Estimates for ideal, clean interfaces

Fmmm Cs2P3(001) with a R-3m Bi(01-12) overlayer by estimated r2SCAN+rVV10 (remark: this method failed a lab check: work of separation) → W_sep 0.3 J/m²
P-4m2 AlGaAs2(112) [zincblende (110)] with a P-43m Cu3NbSe4(110) overlayer by estimated r2SCAN+rVV10 → W_sep 0.9 J/m²
Pnma BaCO3(100) with a R-3 La4Ti3O12(01-12) overlayer by estimated r2SCAN+rVV10 → W_sep 1.1 J/m²
C2/c ZnSiO3(110) with a P-3m1 PtS2(0001) overlayer by estimated r2SCAN+rVV10 → W_sep 0.4 J/m²
film of Sr(111) on B-ended HfB2(0001) by estimated r2SCAN+rVV10 (remark: this method has passed no lab check, and failed one on pairs that react) → W_sep 3.2 J/m²
P42/mnm TaO2(101) with a P63/mmc Re(10-11) overlayer by estimated r2SCAN+rVV10 → W_sep 3.8 J/m²
Pmc21 AlInN2(010) [wurtzite (10-10)] with a P-6m2 MoC(11-20) overlayer by estimated r2SCAN+rVV10 (remark: this method failed a lab check: work of separation) → W_sep 2.2 J/m²
Pnnm In4Te3(010) with an Im-3m V(110) overlayer by estimated r2SCAN+rVV10 (remark: this method failed a lab check: work of separation) → W_sep 2 J/m²
C2/m Hf2Te(100) on Pm-3m CsBr(110) by estimated r2SCAN+rVV10 (remark: this method failed a lab check: work of separation) → W_sep 0.5 J/m²
Im-3m Fe(110) on R-3 CaSnO3(10-14) by estimated r2SCAN+rVV10 (remark: this method failed a lab check: work of separation) → W_sep 2 J/m²
P6222 NbSi2(0001) on P63/mcm Zr5Si3(0001) by estimated r2SCAN+rVV10 → W_sep 3.8 J/m²
P2/c ScNbO4(010) with a Pnnm CuSe2(010) overlayer by estimated r2SCAN+rVV10 (remark: this method failed a lab check: work of separation) → W_sep 0.4 J/m²
film of Ce(111) on CoSi2(110) by estimated r2SCAN+rVV10 (remark: this method has passed no lab check, and failed one on pairs that react) → W_sep 3.5 J/m²
Pnma BaI2(101) with an I-42m V3S(101) overlayer by estimated r2SCAN+rVV10 (remark: this method failed a lab check: work of separation) → W_sep 0.6 J/m²
P63/mmc Ti2AlN(0001) with a Pmmn RuB2(100) overlayer by estimated r2SCAN+rVV10 → W_sep 5.5 J/m²
I4/mmm ZrH2(101) on Pa-3 PdSb2(100) by estimated r2SCAN+rVV10 → W_sep 1.5 J/m²
Pnma YF3(111) with a Fm-3m PbTe(110) overlayer by estimated r2SCAN+rVV10 → W_sep 0.5 J/m²
Fm-3m PbTe(100) with a P3121 IrGe4(10-11) overlayer by estimated r2SCAN+rVV10 (remark: this method failed a lab check: work of separation) → W_sep 0.9 J/m²
R-3 MnTiO3(0001) with a Pm-3m ErMg(111) overlayer by estimated r2SCAN+rVV10 (remark: this method failed a lab check: work of separation) → W_sep 2.9 J/m²
F-43m InP(110) with a Pnma CaSnO3(010) overlayer by estimated r2SCAN+rVV10 → W_sep 1.1 J/m²
Cmcm HfSi2(001) with a P42/mnm TaO2(110) overlayer by estimated r2SCAN+rVV10 → W_sep 1.7 J/m²
P63mc GaN(11-20) with a Pnma NdRhO3(100) overlayer by estimated r2SCAN+rVV10 → W_sep 2 J/m²
P-3m1 Zr5Te6(11-20) with a Fm-3m PaN(100) overlayer by estimated r2SCAN+rVV10 → W_sep 2.1 J/m²
Pm-3n V3Sb(110) with an I4/mmm In(101) overlayer by estimated r2SCAN+rVV10 → W_sep 3.2 J/m²
Pmmn Cu3Sn(021) on Fm-3m AcH2(111) by estimated r2SCAN+rVV10 → W_sep 1.7 J/m²
I4/mmm Ca4Sb2O(001) with an I-42d SiO2(100) overlayer by estimated r2SCAN+rVV10 → W_sep 1.3 J/m²
Pnma NaMgF3(001) with an Aem2 Ta3S2(010) overlayer by estimated r2SCAN+rVV10 (remark: this method failed a lab check: work of separation) → W_sep 0.3 J/m²
CoAl(110) on SrMoO4(001) (scheelite structure) by estimated r2SCAN+rVV10 (remark: this method failed a lab check: a work of adhesion's change between two substrates) → W_sep 0.8 J/m²
P6/mmm ThNi2(0001) with a Pm-3m HoHg(100) overlayer by estimated r2SCAN+rVV10 → W_sep 3.7 J/m²
Immm Ti3B4(001) with a C2/m CuAl(10-1) overlayer by estimated r2SCAN+rVV10 → W_sep 3.1 J/m²
P-3m1 Ta2C(01-11) on Pnnm RuSb2(110) by estimated r2SCAN+rVV10 (remark: this method failed a lab check: work of separation) → W_sep 2.1 J/m²
Cmcm CaAg(010) on P6/mmm Li3N(11-20) by estimated r2SCAN+rVV10 (remark: this method failed a lab check: work of separation) → W_sep 1.3 J/m²